Output of a DFT surrogate for possibly hypothetical materials

With ML-r²SCAN, we obtain for a neutral oxygen-site vacancy in monoclinic HfMoO4 (C2/m) (in the oxygen-rich limit) a formation energy of 5.37 eV.
Calculations on a (10-14) slab of rhombohedral KSbF6 (R-3m) with ML-r2SCAN+rVV10 yield an ionization potential (IP) of 10.09 eV.
Calculations on the (0001) surface of NiTa4S8 (P-3m1) with ML-r2SCAN+rVV10 yield a surface energy per unit area of 0.49 J m⁻².
With ML-r2SCAN with HSE06 band edges, we obtain for an oxygen interstitial in rhombohedral Hf5Sn3As4O26 (R3) (in the growth environment that most promotes this defect) (remark: further charges may be stable) a defect formation energy with EF halfway between the VBM and CBM of 2.88 eV.